Values estimated by a neural network for materials that may not exist (not first-principles results).

When the AlNi2O4(100) surface [Fd-3m, #227] is calculated with ML-RPBE, the E_ads of COOH (RPBE) is -0.76 eV.
When the β-AlGaO3/β-AlGa0.5In0.5O3 heterojunction grown on β-Al0.5In0.25Ga1.25O3(001) is calculated with an ML model of a dielectric-dependent hybrid with spin–orbit coupling (remark: this method failed a lab check), the ΔEc (β-AlIn0.5Ga0.5O3 relative to β-AlGaO3) is -0.69 eV.
We ran ML-r2SCAN+rVV10 with HSE06 band edges on a film of Cd(0001) on ZrO2(210) (polar orthorhombic hafnia structure) and found that its electron injection barrier is 1.75 eV.
We ran ML-DD-RSH-CAM on a substitutional germanium impurity at the phosphorus site in Sr3P4 [Fdd2, #43] (remark: further charges may be stable) and found that its E(0/1-) - E_VBM is 0.84 eV.
When W(110) on MgF2(101) (rutile structure) is calculated with ML-r2SCAN+rVV10 (remark: this method failed a lab check), the interface separation energy is 0.76 J m⁻².
When RbTlFeBr4 [P21/m] is calculated with ML-r2SCAN+U+rVV10, the effective mass (holes) is 7.6 m₀.
We ran ML-r2SCAN+rVV10 on the Ba2VO4H(001) surface [P21, #4] and found that its IP is 3.55 eV.
We ran ML-HSE06 on the (0001) surface of BaHf(BO3)2 [R-3] (from the bulk band edges) and found that its IP is 5.12 eV.